Predictions of a model fitted to DFT (not calculations):

[ML-r2SCAN] orthorhombic BaCa (space group Cmcm, no. 63): bulk modulus B = 11 GPa
[ML-r2SCAN+rVV10] BiScS3 (space group R3m), temperature: 300: average LTC at 300 K excluding isotope scattering, from r2SCAN Boltzmann transport calculations = 4 W/(m·K)
[ML-r2SCAN] trigonal Ru₃Fe₁₃ (space group P31m, no. 157): shear elastic modulus = 76 GPa
[ML-r2SCAN] hexagonal Re (space group P6₃/mmc, no. 194), Si in dilute solid solution: enthalpy of solution from the pure element = 0.0 eV
[ML-r2SCAN] RbNbTeS6 (space group Cm), (021) surface: E_vac − E_VBM = 5.0 eV
[an ML model of a learned potential] amorphous As₃₄Se₄₉S₁₇: ρ_mass = 3.9 g cm⁻³
[ML-r2SCAN] triclinic Sr₃Ca₃Ir₂O₁₂ (space group P1, no. 1): formation energy from the elements = -2.3 eV/atom
[ML-r2SCAN with HSE06 band edges] ScNiGa2 on GaAs(001) (remark: this method failed a lab check): n-type Schottky barrier height = 0.4 eV
[ML-r2SCAN+rVV10] MgSn3Ge4N8 (space group R3m) (remark: without LO-TO splitting): maximum zone-center phonon frequency (no LO-TO splitting) = 799 cm⁻¹
[ML-r2SCAN] tetragonal AuZr₁₅O₃₂ (space group I4̄2m, no. 121): hole mass = 8 mₑ
[ML-r2SCAN+U] orthorhombic LuNbO₄ (space group Cmcm, no. 63), (021)-oriented surface: surface energy σ = 0.8 J/m²
[ML-r2SCAN] orthorhombic Ca₃Sc₃Ti₅NbC₆N₄ (space group Fddd, no. 70): plasma frequency ωp = 2.6 eV